Learned estimates of DFT results for possibly hypothetical materials (not calculations)

crystal  method  remark  predicted Tauc gap [eV]
amorphous NbZrHfOx (Nb:Zr:Hf = 43:33:24)  ML-r²SCAN with HSE06's shift  a learned potential made the glass; this method failed a lab check  4.33
amorphous Sb–Te–Se (15 at.% Sb, 53 at.% Te and 32 at.% Se)  ML-r²SCAN with HSE06's shift  a learned potential made the glass; this method failed a lab check  0.65